Rough figures, taken from calculations and perturbed at random.

In approximate r2SCAN+rVV10 with HSE06 band edges, the band offset VBM(BaAgSb) − VBM(Nb₂O₅) associated with hexagonal BaAgSb(101̄2) deposited on monoclinic Nb₂O₅(001) is 4.3 eV.
If you need the change in the band offsets of In₀.₂₅Ga₀.₇₅N relative to GaN for substitutional As on the N site at the In₀.₂₅Ga₀.₇₅N/GaN(0001) interface (2.85×10¹⁴ cm⁻²), approximate DFT-r2SCAN gives -0.11 eV.
The approximate DFT-r2SCAN value of the maximum saddle-point energy of jumps in which the solute moves for the In–vacancy pair moving on the Al sublattice in Al₂O₃ (aluminum(III) oxide) (R3̄c, #167, corundum, triply negative) is 2.87 eV.
For a system consisting of monolayer GeH stacked on monolayer MgPSe₃, the approximate r2SCAN+rVV10 with HSE06 band edges band offset CBM(GeH) − CBM(MgPSe₃) is 0.4 eV.
In approximate r2SCAN+rVV10 with HSE06 band edges, the band offset CBM(Ag₂MoO₄) − CBM(XeF₄) associated with Fd-3m Ag2MoO4(111) on P21/c XeF4(100) is 1.41 eV.
Our approximate DFT-HSE06 estimate of the pair binding energy (neutral defects, positive if bound) for a defect pair of Si substituting for As and Si substituting for As in zinc-blende gallium monoarsenide is about 0.25 eV.
For a Σ11(113) coincidence-site-lattice boundary in rhodium hosting nitrogen in interstitial cavity 1 (cell size ×2), we find the approximate r2SCAN (Ansatz, on a learned potential's structure, coarse mesh) GB segregation energy E_seg per defect to be about -0.46 eV.
Note on a defect pair of F substituting for O and a vacant Zr site in HfZrO₄ (hafnium zirconate) (Pc, #7, ordered alloy) (remark: the host may rearrange around F_O–v_Zr(0); F_O–v_Zr can rearrange into a lower defect; v_Zr(0) can rearrange into a lower defect; the host may rearrange around v_Zr(0); v_Zr can rearrange into a lower defect): pair binding energy (neutral defects, positive if bound) with approximate DFT-HSE06 is about 4.3 eV.
Evaluating the (+/0) defect level below the bottom of the conduction band for a defect pair of B substituting for Ga and a N interstitial in hexagonal gallium mononitride with approximate DFT-HSE06 gives 1.99 eV.
Question: For a defect pair of N substituting for O and P substituting for Si in zircon-type hafnium(IV) silicate, what is the pair binding energy (neutral defects, positive if bound) in approximate DFT-HSE06? Answer: about 5.49 eV.
For Si in place of Al, Ga or In at the interface of In0.5Al0.5As on In0.5Ga0.5As(001) (0.72×10¹⁴ per cm²), the dopant energy at the interface relative to that in bulk In₀.₅Ga₀.₅As expected from approximate DFT-r2SCAN is 0.1 eV.
This section concerns Mgᵢ migration in Si₂N₂O (disilicon dinitride oxide) (Cmc2₁, #36, orthorhombic, doubly positive), whose migration barrier height along [0 0 1] in approximate DFT-HSE06 is 0.33 eV.
